Values estimated by a neural network (not simulated directly).

With ML-r2SCAN+rVV10, we obtain for 2L-FeBr2 (remark: this method failed a lab check) a work of separation of 0.214 J/m². With ML-r2SCAN+rVV10, we obtain for TaGe3(100) surface (Pmmn) a work function of 4.66 eV. Calculations on the (10-10) surface of AlPO4 (P3121) with ML-r2SCAN+rVV10 yield a surface energy of 1.00 J/m2. With ML-r2SCAN+rVV10, we obtain for a-Si0.98Y0.02O0.854N0.757 (remark: a learned potential made the glass) a density of 2.76 g/cm³. With ML-r2SCAN meta-GGA, we obtain for MnY2B10 (Pbam) a predicted band gap of 0.00 eV. Calculations on the (111) surface of GeRh (Cmmm) with ML-RPBE yield an adsorption energy of O by RPBE of 0.81 eV. With ML-r2SCAN+U, we obtain for SnOHBr(110) surface (P-421c) (from the bulk band edges) an ionization potential of 6.06 eV. Calculations on P63/mmc Cr2AlC(0001) on Pm-3m YMg(100) with ML-r2SCAN+rVV10 (remark: this method failed a lab check) yield a work of separation of 3.09 J/m².